Calculated results with some random noise added

[approximate HSE06 hybrid DFT] sinoite (Si2N2O), B dopant on a Si site paired with a F dopant on an O site (B_{Si}–F_{O}) (remark: the host may rearrange around F_O(0)): pairing energy for neutral defects (positive = bound) = 6.29 eV
[approximate HSE06 hybrid DFT] HfO2 (space group Pca21), F on O's site next to Zr on Hf's site: pairing energy for F_{O}⁰ + Zr_{Hf}⁰ → (F_{O}-Zr_{Hf})⁰ (positive = bound) = 0.42 eV
[approximate HSE06 hybrid DFT] HfSiO4 (space group I41/amd), Y on Hf's site next to interstitial H: pairing energy for Y_{Hf}⁰ + H_{i}⁺ → (Y_{Hf}-H_{i})⁺ (positive = bound) = 0.54 eV
[approximate HSE06 hybrid DFT] bixbyite Y2O3, Ca dopant on an Y site paired with a Zr dopant on an Y site (Ca_{Y}–Zr_{Y}): pairing energy for Ca_{Y}⁻ + Zr_{Y}⁺ → (Ca_{Y}-Zr_{Y})⁰ (positive = bound) = 0.54 eV
[approximate HSE06 hybrid DFT] 3C-SiC (space group F-43m, #216), P dopant on a Si site paired with interstitial H (P_{Si}–H_{i}): pairing energy for P_{Si}⁺ + H_{i}⁻ → (P_{Si}-H_{i})⁰ (positive = bound) = 0.72 eV
[approximate HSE06 hybrid DFT] 2H-AlN, S dopant on a N site paired with an Al vacancy (S_{N}–V_{Al}) (remark: S_N–v_Al can rearrange into a lower defect; v_Al can rearrange into a lower defect): pairing energy for S_{N}⁺ + V_{Al}²⁻ → (S_{N}-V_{Al})⁻ (positive = bound) = 3.52 eV
[approximate HSE06 hybrid DFT] CuAu-I ordered In0.5Ga0.5As, Si dopant on an In site paired with an As vacancy (Si_{In}–V_{As}), chemically ordered alloy (remark: the host may rearrange around Si_In–v_As(0)): pairing energy for neutral defects (positive = bound) = -0.28 eV
[approximate HSE06 hybrid DFT] m-ZrO2, Ga dopant on a Zr site paired with an Y dopant on a Zr site (Ga_{Zr}–Y_{Zr}) (remark: the host may rearrange around Ga_Zr–Y_Zr(0)): pairing energy for neutral defects (positive = bound) = 1.75 eV
[approximate HSE06 hybrid DFT] hexagonal La2O3 (space group P-3m1, #164), Zr dopant on a La site paired with interstitial H (Zr_{La}–H_{i}): pairing energy for Zr_{La}⁻ + H_{i}⁻ → (Zr_{La}-H_{i})²⁻ (positive = bound) = 0.37 eV
[approximate HSE06 hybrid DFT] bixbyite In2O3, Si dopant on an In site paired with interstitial O (Si_{In}–O_{i}): pairing energy for Si_{In}⁺ + O_{i}²⁻ → (Si_{In}-O_{i})⁻ (positive = bound) = 1.22 eV
[approximate HSE06 hybrid DFT] ordered Hf0.5Zr0.5O2 (space group Pc, #7), C dopant on an O site paired with a C dopant on an O site (C_{O}–C_{O}), chemically ordered alloy (remark: a level of C_O–C_O may be missing): pairing energy for C_{O}²⁻ + C_{O}²⁺ → (C_{O}-C_{O})⁰ (positive = bound) = 4.79 eV
[approximate HSE06 hybrid DFT] alpha-Al2O3, Mg dopant on an Al site paired with interstitial H (Mg_{Al}–H_{i}): pairing energy for Mg_{Al}⁺ + H_{i}⁺ → (Mg_{Al}-H_{i})²⁺ (positive = bound) = 0.31 eV